Calculated results with some random noise added

When the Al_Hf-V_O complex in baddeleyite-type HfO2 is calculated with approximate HSE06, the transition level ε(2-/1-) measured from the VBM is 5.64 eV.